Compound, Space group, Method, Predicted bandgap [eV]
EuV(PO4)2, C2/m, ML-HSE06, 1.11
Ta8Ti4CoIr3Rh2, C2, ML-G0W0 with spin-orbit coupling, 0.69
LiBaYCl6, P-31c, ML-HSE06, 6.72
Fe2AgTaO6, Fmm2, ML-HSE06, 2.94
Al5Sb3Po3, Pmm2, ML-DD-RSH-CAM with spin-orbit coupling, 1.15
La2CeAsP14, C2/c, ML-HSE06, 0.96
Fe3GeH, Pm-3m, ML-HSE06, 0.00
YMn2Se4, Cmcm, ML-HSE06, 0.00
LuScSe3, Imm2, ML-HSE06, 1.66
Mg2VN3, C2/m, ML-HSE06, 1.30
Mg2Be15Zn3Te20, P-3, ML-HSE06, 2.38
Ga16P19, R3, ML-HSE06, 0.00
LaYH2Cl4, P-6m2, ML-HSE06, 5.35
Cs2Cr2O7, P-1, ML-HSE06, 4.32
K9RaCu5S8, Cmcm, ML-HSE06, 3.00
KAg3In4S8, R-3m, ML-HSE06, 0.94
Na2CeI6, R-3, ML-HSE06, 1.96
Cu3GeSb3Au3S7, Cm, ML-HSE06, 0.09
C26H10N4S4, P-1, ML-HSE06, 0.58
YScO3, C2/c, an ML model of an optimally tuned hybrid with spin-orbit coupling, 6.86
ordered Sn0.5Ge1.5S3, P2_1, ML-HSE06, 2.31
Sr2Zn2Cu4Pt2Se9, I4_1md, ML-HSE06, 0.28
Li5Ag2Ge3P5, P-43n, ML-HSE06, 1.34
WFe5Si4, P4/mmm, ML-HSE06, 0.00
K2Be(SO4)2·6H2O, P2_1/c, an ML model of an optimally tuned hybrid with spin-orbit coupling, 10.04
In8Si2Hg6Te3Se16, R-3m, ML-HSE06, 0.46
CrH19C16Cl4O3, R-3m, ML-HSE06, 3.78
Ag8SiSe6, Pmn2_1, ML-HSE06, 1.10
AuCuLi2Te4, I-42m, ML-HSE06, 0.00
Sr7Fe4O19, C2/m, ML-HSE06, 1.22
Ni7PdIn3, P1, ML-HSE06, 0.00
LiCa2Ge4N7, P21, ML-HSE06, 3.99